YRh₂–H-terminated diamond (100) interface; ML-r2SCAN; interface energy per unit area: 1.76 J m⁻²